Surrogate-model predictions

[surrogate HSE06] 3C-silicon carbide, diffusion of interstitial vanadium, +2 charge state: migration barrier = 2.74 eV
[ML-estimated HSE06] θ-aluminum oxide, Te_O–Br_O (remark: shallow levels aren't counted): ε(+2/+1) − Ev = 1.49 eV
[estimated HSE06] polar orthorhombic hafnia (Pca21), Be_i–Sr_Hf: binding energy of the complex for Sr_Hf^{-2} + Be_i^{-2} -> (Sr_Hf-Be_i)^{-4} (energy released on pairing) = -0.03 eV
[ML-predicted HSE06] silicon, Be_i–V_Si (remark: shallow levels aren't counted): Ec − ε(0/-1) = 0.2 eV
[ML-HSE06] carbon (Fd-3m), Fe_i–V_C: binding energy of the complex for V_C^{0} + Fe_i^{+1} -> (V_C-Fe_i)^{+1} (energy released on pairing) = 5.88 eV
[estimated HSE06] hafnon (hafnium silicate), V_Si–La_Hf (remark: shallow levels aren't counted): Ec − ε(-1/-2) = 4.64 eV
[ML-estimated HSE06] α-quartz SiO2 (P3221), Br on O's site next to Re on Si's site (remark: shallow levels aren't counted): ε(+3/+2) − Ev = 1.15 eV
[estimated HSE06] HZO (Pc), Lu_Hf–Ag_Hf, ordered mixed crystal: binding energy of the complex for Ag_Hf^{0} + Lu_Hf^{-1} -> (Ag_Hf-Lu_Hf)^{-1} (energy released on pairing) = 0.48 eV
[ML-estimated HSE06] beta-silicon nitride, P_Si–Ge_Si: binding energy of the complex for neutral defects (energy released on pairing) = 0.17 eV
[ML-HSE06] germanium, Zn_Ge–O_Ge (remark: shallow levels aren't counted): acceptor ionization energy (0/-1) = 0.71 eV
[estimated HSE06] cubic BAs (F-43m), C on As's site next to Ti on B's site (remark: shallow levels aren't counted): acceptor ionization energy (0/-1) = 1.5 eV
[estimated r²SCAN] ordered zinc-blende SiGe, diffusion of interstitial palladium, +1 charge state: migration barrier = 0.3 eV
[ML-predicted HSE06] hexagonal lanthana (P-3m1), O_i–C_i: binding energy of the complex for C_i^{+2} + O_i^{-2} -> (C_i-O_i)^{0} (energy released on pairing) = 1.46 eV
[estimated HSE06] gallium nitride, Mo_Ga–Mg_Ga (remark: shallow levels aren't counted): ε(+2/+1) − Ev = 1.23 eV
[ML-estimated HSE06] cubic yttria, O_i–Co_i: binding energy of the complex for neutral defects (energy released on pairing) = 4.05 eV
[ML-HSE06] tetragonal rutile tin dioxide, Ga_Sn–Cd_Sn (remark: shallow levels aren't counted): acceptor ionization energy (0/-1) = 0.86 eV
[ML-predicted HSE06] h-boron nitride (P63/mmc), Li_i–I_N: binding energy of the complex for I_N^{0} + Li_i^{+1} -> (I_N-Li_i)^{+1} (energy released on pairing) = 1.76 eV
[ML-HSE06] IGZO (P2/m), Re_Zn–Na_Zn, ordered mixed crystal: binding energy of the complex for Na_Zn^{-1} + Re_Zn^{+2} -> (Na_Zn-Re_Zn)^{+1} (energy released on pairing) = 0.82 eV
[ML-r²SCAN] cuprite copper(I) oxide, diffusion of interstitial phosphorus, +1 charge state: migration barrier = 0.86 eV
[ML-estimated HSE06] 2H-molybdenum disulphide (P63/mmc), Na_Mo–Cl_S: binding energy of the complex for EF at midgap (energy released on pairing) = 1.85 eV
[surrogate HSE06] zirconium silicate (I41/amd), Li_i–Zn_Zr (remark: shallow levels aren't counted): acceptor ionization energy (0/-1) = 0.79 eV
[estimated HSE06] 2H-tungsten diselenide (P63/mmc), Ta_W–Re_W: binding energy of the complex for EF at the VBM (energy released on pairing) = 0.37 eV
[ML-predicted r²SCAN] ordered zinc-blende InGaAs2, diffusion of interstitial boron, -1 charge state: migration barrier = 0.98 eV
[estimated HSE06] indium phosphide, H_i–W_In: binding energy of the complex for W_In^{+1} + H_i^{+1} -> (W_In-H_i)^{+2} (energy released on pairing) = 0.46 eV